trigonal La2Ba3O6 [P-3m1] by ML-DFT-r2SCAN -> mh 2.02 m0
(1 1 2)-oriented tetragonal VScO4 surface [I41/amd], from the bulk band edges by ML-DFT-r2SCAN -> IP 8.16 eV
cubic W2CaO7 [Pa-3] by ML-DFT-HSE06 -> predicted Eg 6.21 eV
Al0.6Ga0.4O1.5/monolayer WSe2 interface by ML-r2SCAN with hybrid band edges (remark: a learned potential made the glass; this method failed a lab check) -> electron injection barrier 0.32 eV
monoclinic MoKSbO5 [P21/c], neutral point defect v(O), O-rich regime by ML-PBE0 -> energy of formation 4.07 eV
monoclinic Au7Pd3Ni [Cm] by ML-DFT-r2SCAN -> bulk resistivity at room temperature 7.8 uOhm cm
melt-quenched amorphous germanium-antimony-sulfur (18 at.% Ge, 17 at.% Sb and 65 at.% S) by an ML model of a learned potential -> mass density ρm 3.12 g/cc
Ag(Li) alloy at 900 K by ML-DFT-r2SCAN -> Gibbs energy of GB segregation -0.08 eV
tetragonal AgPtHf [P4/nmm] by ML-DFT-r2SCAN -> ħω_p 4.39 eV
tetragonal Zr2Y2Ba7O14 [P-4n2] by ML-PBE0 (remark: without LO-TO splitting) -> highest Γ-point phonon frequency 710 cm-1
ZrTe2 contact to monolayer BiOBr by ML-r2SCAN+rVV10 with HSE06 band edges (remark: this method failed a lab check) -> n-SBH 0.13 eV
tetragonal HfSrO3 [I4/mcm], point defect Sr(i), Δμ at the growth limit of lowest defect ΔHf by ML-r2SCAN with HSE06 band edges (remark: further charges may be stable) -> formation energy for EF in the middle of the band gap 2.93 eV